Machine-learning estimates, not calculations

1. SrSnO3(010) [Pnma]/MgAl2O4(100) [Fd-3m] interface: ML-r²SCAN+rVV10 work of separation per unit area 2.49 J m-2
2. Fm-3m Co2MnGa(110) on Pnma Ir2Si(100): ML-r²SCAN+rVV10 work of separation per unit area 4.11 J m-2
3. AlInP2(100) [P-4m2] [zincblende (110)]/CoAl2O4(110) [Fd-3m] interface: ML-r²SCAN+rVV10 work of separation per unit area 1.82 J m-2
4. LuPd(100) [Pm-3m]/NbGa3(112) [I4/mmm] interface: ML-r²SCAN+rVV10 work of separation per unit area 3 J m-2
5. PdSi(111) [Pnma]/In(101) [I4/mmm] interface: ML-r²SCAN+rVV10 work of separation per unit area 1.84 J m-2
6. SrSn2As2(0001) [R-3m]/SrGa4O7(110) [C2/c] interface: ML-r²SCAN+rVV10 (remark: this method failed a lab check: work of separation) work of separation per unit area 0.63 J m-2
7. NiAl(110) on MoO3(100) (molybdite structure): ML-r²SCAN+rVV10 (remark: this method failed a lab check: a work of adhesion's change between two substrates) interface separation energy 1.33 J m-2
8. P6/mmm HfB2(0001) on F-43m AlP(110): ML-r²SCAN+rVV10 (remark: this method failed a lab check: work of separation) work of separation per unit area 3.1 J m-2
9. P63/mmc Tl(10-11) on P63/mmc Hf(0001): ML-r²SCAN+rVV10 work of separation per unit area 2.19 J m-2
10. Li(110) on ScB2(10−11) (aluminium diboride structure): ML-r²SCAN+rVV10 (remark: this method has passed no lab check, and failed one on pairs that react) interface separation energy 1.89 J m-2
11. I41md NbAs(001) on Pnma PdGe(111): ML-r²SCAN+rVV10 work of separation per unit area 3.57 J m-2
12. P4/mmm Ba2Nb5O9(001) on P4/nmm NdOCl(001): ML-r²SCAN+rVV10 (remark: this method failed a lab check: work of separation) work of separation per unit area 0.95 J m-2
13. TaSb2(10-1) [C2/m]/AlTaO4(010) [Pbcn] interface: ML-r²SCAN+rVV10 (remark: this method failed a lab check: work of separation) work of separation per unit area 0.36 J m-2
14. Ag2F(01-11) [P-3m1]/WSi2(001) [I4/mmm] interface: ML-r²SCAN+rVV10 work of separation per unit area 1.92 J m-2
15. La(111) on SrMoO3(110) (cubic perovskite structure): ML-r²SCAN+rVV10 (remark: this method has passed no lab check, and failed one on pairs that react) interface separation energy 2.57 J m-2
16. Y4C5(110) [Pbam]/BaSi2O5(100) [Pnma] interface: ML-r²SCAN+rVV10 (remark: this method failed a lab check: work of separation) work of separation per unit area 0.8 J m-2
17. Ti5Si3(0001) [P63/mcm]/Pt(111) [Fm-3m] interface: ML-r²SCAN+rVV10 work of separation per unit area 5.52 J m-2
18. ScAl3(111) [Pm-3m]/Na3P(10-10) [P63/mmc] interface: ML-r²SCAN+rVV10 (remark: this method failed a lab check: work of separation) work of separation per unit area 0.66 J m-2
19. ZrNi3(0001) [P63/mmc]/CaSb2O6(11-20) [P-31m] interface: ML-r²SCAN+rVV10 (remark: this method failed a lab check: work of separation) work of separation per unit area 3.19 J m-2
20. Ir(111) [Fm-3m]/RuAl2(001) [Fddd] interface: ML-r²SCAN+rVV10 (remark: this method failed a lab check: work of separation) work of separation per unit area 5.1 J m-2
21. TaP(103) [I41md]/Re(10-11) [P63/mmc] interface: ML-r²SCAN+rVV10 work of separation per unit area 4.44 J m-2
22. P63/mmc Re(10-11) on P63/mmc VP(10-10): ML-r²SCAN+rVV10 work of separation per unit area 4.22 J m-2
23. CuAlS2(110) [I-42d]/Tl2O(0001) [R-3m] interface: ML-r²SCAN+rVV10 work of separation per unit area 0.34 J m-2
24. TbHg(110) [Pm-3m]/YIr2(110) [Fd-3m] interface: ML-r²SCAN+rVV10 work of separation per unit area 3.58 J m-2